Values estimated by a neural network for known or invented materials (not calculations)

amorphous Ti-Ga-W-O (cation ratio Ti:Ga:W = 71:15:14) | ML-r²SCAN (remark: a learned potential made the glass) | static dielectric constant 22.8
amorphous Al/Y-doped SiO₂ (7 cation % Al and 6 cation % Y) | ML-r²SCAN (remark: a learned potential made the glass) | static dielectric constant 4.51